Neural-network predictions for possibly hypothetical materials (not first-principles results)

crystal; symmetry; theory; remark; estimated absorption onset relative to the band gap [eV]
SmBSe3O9; P21/c, no. 14; ML-r²SCAN shifted to the HSE06 gap + spin-orbit coupling; 4f levels left out; 0.066
AlSc2Cu3O6; R-3c, no. 167; ML-r²SCAN shifted to the HSE06 gap; -; 0.110
BiLiNa2F6; P-1, no. 2; ML-r²SCAN+rVV10 shifted to the HSE06 gap; -; 0.165
PbSi26C27; F-43m, no. 216; ML-r²SCAN shifted to the HSE06 gap; -; 1.848
ZrCo2Ca3O9; C2, no. 5; ML-r²SCAN+U shifted to the HSE06 gap; -; 0.143
IrCaF6; R-3, no. 148; ML-r²SCAN shifted to the HSE06 gap; -; 0.074
NpCe2Tl3Te6; C2/m, no. 12; ML-r²SCAN+rVV10 shifted to the HSE06 gap; -; 0.241
Ni4BaAs2P4O20; P21, no. 4; ML-r²SCAN+U shifted to the HSE06 gap; -; 0.331